Neural-network predictions

ML-r2SCAN run on Mn2P (P4/nmm) finished: elastic constant (C33) = 183 GPa
ML-r2SCAN run on ZnLaAlO4 (I4mm) finished: elastic constant (C33) = 282 GPa
ML-r2SCAN+rVV10 run on hexagonal Sr4SiSe2 (P63/mmc) finished: elastic constant (C33) = 61 GPa
ML-r2SCAN run on hexagonal ZrIr2Mg3 (P6/mmm) finished: elastic constant (C33) = 219 GPa